an ML model of a learned potential predicts that Si$_{0.75}$Al$_{0.25}$O$_{1.532}$N$_{0.229}$ glass has a dens. of 2.45 g cm⁻³.
ML-r2SCAN with HSE06's shift predicts that amorphous Ge33As33In3S31 (remark: a learned potential made the glass; this method failed a lab check) has an estimated Tauc band gap of 0.84 eV.
ML-r²SCAN gives crystalline NbZrTi$_{2}$ on a-HfO$_{2}$ (remark: a learned potential made the glass; this method failed a lab check) an effective workfunction Φ$_{eff}$ of 3.62 eV.
ML-r²SCAN gives monoclinic Y$_{2}$Ge$_{2}$O$_{7}$ (P2$_{1}$/c) (at a temperature of 300 K) a lattice thermal conductivity κ$_{pure}$ of isotopically pure material of 4.8 W m-1 K-1.